Estimates, from a fitted model

ML-estimated lattice parameter c [ångströms]:
Nb5Ni4Sb4 [I4/m] is 5.50
Mn2NiH5 [P4/ncc] is 5.19
TmIn9Co3 [R32] is 9.84
GdInAg [P-62m] is 3.846
Fe0.1632Dy0.0068ZrS2 [P-3m1] is 9.00
RhSF [P3m1] is 7.47
CrAg3BrO4 [P4/nmm] is 6.83
FeOs [I4_1/amd] is 4.894
SrCd2Bi2 [P-3m1] is 7.61